Output of a DFT surrogate for known or invented materials:

Crystal & Theory & Segregation free energy at grain boundaries (ΔF_seg) [eV] \\
\hline
Se in Mo at 900 K & ML-r²SCAN & -1.41 \\
aluminum containing dissolved sulfur at 400 kelvin & ML-r²SCAN & -1.10 \\
copper containing dissolved tellurium at 750 kelvin & ML-r²SCAN & -0.92 \\
Ga in Cu at 800 K & ML-r²SCAN & -0.22 \\
tantalum containing dissolved selenium at 550 kelvin & ML-r²SCAN & -1.69 \\
copper containing dissolved gallium at 900 kelvin & ML-r²SCAN & -0.22 \\
Bi in W at 800 K & ML-r²SCAN & -2.31 \\
aluminum containing dissolved lithium at 450 kelvin & ML-r²SCAN & -0.23 \\
I in Ag at 600 K & ML-r²SCAN & -0.63 \\
rhodium containing dissolved lead at 900 kelvin & ML-r²SCAN & -0.85 \\
Se in Cu at 450 K & ML-r²SCAN & -0.85 \\
Ga in Cu at 550 K & ML-r²SCAN & -0.23 \\